Surrogate-model predictions

surrogate HSE06 gives substitutional Y on the Zr sublattice next to a Na interstitial in HfZrO4 in Pc (an ordered alloy) a charge-conserving binding energy for Y_Zr(-1) + Na_i(+1) → Y_Zr–Na_i(0) of 0.22 eV.
ML-HSE06 predicts that the Cd_Hf substitutional defect in the first coordination shell of N on the O sublattice in polar orthorhombic HfO2 has a fixed-charge binding energy for Cd_Hf(-1) + N_O(+3) → Cd_Hf–N_O(+2) of 2.64 eV.
surrogate HSE06 predicts that Sc on the Si sublattice directly beside the O interstitial in β-Si3N4 has a binding energy with the Fermi level at mid-gap of -0.06 eV.
ML-estimated HSE06 predicts that a C atom at an interstitial site next to a Fe_i interstitial in sapphire (Al2O3) has a binding energy, neutral complex from neutral partners of 2.02 eV.
ML-predicted HSE06 gives a complex of Lu at a site normally held by Ga and Hf at a site normally held by Ga at nearest-neighbour separation in wurtzite GaN in P63mc a binding energy, neutral complex from neutral partners of 0.07 eV.
surrogate HSE06 gives the Se-on-C substitution immediately neighbouring substitutional Cr on the C site in 4H-SiC a binding energy (positive if they attract) (Fermi level at the conduction band's bottom) of 0.53 eV.
surrogate HSE06 predicts that the Pt_Si-Mn_i complex in diamond cubic Si in Fd-3m has a pair binding energy for a Fermi level at the valence band's top of 0.46 eV.
ML-predicted HSE06 predicts that a nearest-neighbor pair of zirconium substituting for silicon and an As_O substitution in alpha-quartz SiO2 has a binding energy (attraction positive) for As_O(0) + Zr_Si(0) → As_O–Zr_Si(0) of 0.44 eV.
ML-estimated HSE06 predicts that one Mg atom in an interstitial position as a nearest neighbour of the K-on-Mg substitution in rock-salt MgO has an energy released by the reaction K_Mg(0) + Mg_i(+2) → K_Mg–Mg_i(+2) of 0.56 eV.
surrogate HSE06 gives N occupying one O site in the first coordination shell of a vacancy on the Zr sublattice in monoclinic ZrO2 a pair binding energy (N_O(-1) + v_Zr(-4) → N_O–v_Zr(-5)) of -0.85 eV.
surrogate HSE06 predicts that As on Si's site next to F on Ge's site in zinc-blende SiGe (an ordered alloy) has a pair binding energy (As_Si(+1) + F_Ge(-1) + e⁻ → As_Si–F_Ge(-1)) of 1.68 eV.
ML-predicted HSE06 predicts that the Nb_Zn-Sn_Zn pair in wurtzite ZnO has a binding energy of the +2 complex of -0.08 eV.
ML-estimated HSE06 predicts that Cu at a Ga site next to a Fe_Ga substitution in beta-Ga2O3 has a binding energy (Fermi level at the conduction band's bottom) of -0.32 eV.
ML-estimated HSE06 predicts that the N-on-O substitution directly beside F at an interstitial site in hexagonal La2O3 has a reaction energy gain for N_O(+3) + F_i(-1) → N_O–F_i(+2) of 1.37 eV.